Surrogate-model predictions

surrogate r2SCAN+rVV10 predicts that the Mg (0001)/Y-terminated aluminium diboride-type YB2 (11−21) interface (remark: this method has passed no lab check, and failed one on pairs that react) has an ideal work of separation (W_sep) of 1.27 J/m2. surrogate r2SCAN+rVV10 gives a film of R-3m Ti5Al2C3 (0001) on P-3m1 La2O3 (0001) (remark: this method failed a lab check: work of separation) a separation work of 2.17 J/m2. surrogate r2SCAN+rVV10 predicts that a film of F-43m SiGe (110) on Fm-3m Mg2Si (110) has a separation work of 1.79 J/m2. surrogate r2SCAN+rVV10 gives the Al (111)/rutile-type SnO2 (101) interface (remark: this method failed a lab check: a work of adhesion's change between two substrates) an ideal work of separation (W_sep) of 3.51 J/m2. surrogate r2SCAN+rVV10 predicts that a film of R-3m NaYS2 (10-14) on Fd-3m CoCr2O4 (110) has a separation work of 1.3 J/m2. surrogate r2SCAN+rVV10 predicts that Immm Ti3B4(001) on F-43m CdTe(110) (remark: this method failed a lab check: work of separation) has a separation work of 1.53 J/m2. surrogate r2SCAN+rVV10 predicts that a film of P6_3/mmc Hf (0001) on Pm-3m BaMoO3 (111) has a separation work of 3.07 J/m2. surrogate r2SCAN+rVV10 gives a film of I-43m Pd16S7 (110) on P4/mmm NbRu (101) a separation work of 3.98 J/m2. surrogate r2SCAN+rVV10 predicts that a film of P6_3/mmc NiSb (10-11) on Fm-3m Al (100) has a separation work of 3 J/m2. surrogate r2SCAN+rVV10 gives a film of Pmmn TaNi3 (010) on Pm-3m Pd3Sn (110) a separation work of 4.32 J/m2. surrogate r2SCAN+rVV10 predicts that the La (111)/C (001) (diamond type) interface (remark: this method failed its lab check) has an ideal work of separation (W_sep) of 3.16 J/m2. surrogate r2SCAN+rVV10 predicts that P63/mmc Ta4AlC3(0001) on R-3m KLaO2(10-14) (remark: this method failed a lab check: work of separation) has a separation work of 0.91 J/m2.